Estimated by a model fitted to DFT

R-3c Zr3O(0001) on R-3m MgB9N(0001); ML-estimated r2SCAN+rVV10 (remark: this method failed a lab check: work of separation); work of separation 3.68 J/m²
P-3m1 Zr5Te6(11-20) on R-3m RbSmS2(0001); ML-estimated r2SCAN+rVV10 (remark: this method failed a lab check: work of separation); work of separation 0.34 J/m²
fcc Cu(100)/tetragonal CuAl$_2$(101) stack; ML-estimated r2SCAN+rVV10; work of separation 2.93 J/m²
orthorhombic YGe(001)/cubic SrF$_2$(111) stack; ML-estimated r2SCAN+rVV10 (remark: this method failed a lab check: work of separation); work of separation 0.77 J/m²
monoclinic ZrTe$_3$(10$\bar{1}$)/rhombohedral TlBiS$_2$(0001) stack; ML-estimated r2SCAN+rVV10 (remark: this method failed a lab check: work of separation); work of separation 0.31 J/m²
Fm-3m TbAs(100) on Im-3m Mo(110); ML-estimated r2SCAN+rVV10; work of separation 2.6 J/m²
fcc Pd(111)/L12 NbRh$_3$(100) stack; ML-estimated r2SCAN+rVV10; work of separation 5.07 J/m²
rhombohedral Sb(01$\bar{1}$5)/tetragonal TiGa$_3$(001) stack; ML-estimated r2SCAN+rVV10; work of separation 1.51 J/m²
hexagonal Be(10$\bar{1}$0)/rhombohedral NaInSe$_2$(11$\bar{2}$0) stack; ML-estimated r2SCAN+rVV10 (remark: this method failed a lab check: work of separation); work of separation 1.24 J/m²
tetragonal TiAl(101)/cubic PdCu$_3$(100) stack; ML-estimated r2SCAN+rVV10; work of separation 3.79 J/m²
cubic NbO(100)/monoclinic Co$_2$Al$_9$(001) stack; ML-estimated r2SCAN+rVV10; work of separation 3.66 J/m²
orthorhombic YGe$_3$(001)/rhombohedral RbDyO$_2$(0001) stack; ML-estimated r2SCAN+rVV10 (remark: this method failed a lab check: work of separation); work of separation 0.35 J/m²
cubic NbC(100)/α-Pt$_2$Si(112) stack; ML-estimated r2SCAN+rVV10; work of separation 2.01 J/m²
R-3m LiCoO2(10-14)/I-4 Cu2ZnSnS4(001); ML-estimated r2SCAN+rVV10; work of separation 0.9 J/m²
hexagonal Ti$_2$GaC(0001)/cubic GaP(100) stack; ML-estimated r2SCAN+rVV10 (remark: this method failed a lab check: work of separation); work of separation 3.64 J/m²
cubic Nb$_3$Al$_2$C(100)/orthorhombic W$_2$C(111) stack; ML-estimated r2SCAN+rVV10; work of separation 5.25 J/m²
orthorhombic Cr$_3$C$_2$(001)/hcp Er(10$\bar{1}$0) stack; ML-estimated r2SCAN+rVV10; work of separation 3.65 J/m²
fcc Rh(111)/orthorhombic Ba$_2$ZnSb$_2$(010) stack; ML-estimated r2SCAN+rVV10 (remark: this method failed a lab check: work of separation); work of separation 1.89 J/m²
hexagonal C(0001)/orthorhombic GeSe(100) stack; ML-estimated r2SCAN+rVV10 (remark: this method failed a lab check: work of separation); work of separation 0.32 J/m²
trigonal Ag$_2$F(01$\bar{1}$1)/cubic NiMnSb(110) stack; ML-estimated r2SCAN+rVV10; work of separation 1.77 J/m²
hexagonal La(0001)/rhombohedral NaTmS$_2$(0001) stack; ML-estimated r2SCAN+rVV10 (remark: this method failed a lab check: work of separation); work of separation 1.29 J/m²
rhombohedral ZnPdF$_6$(0001)/rhombohedral AlF$_3$(0001) stack; ML-estimated r2SCAN+rVV10; work of separation 0.48 J/m²
cubic C(111)/tetragonal BaAu$_2$O$_4$(110) stack; ML-estimated r2SCAN+rVV10; work of separation 2.12 J/m²
zircon-type HfSiO$_4$(110)/orthorhombic K$_2$PtS$_2$(011) stack; ML-estimated r2SCAN+rVV10; work of separation 0.41 J/m²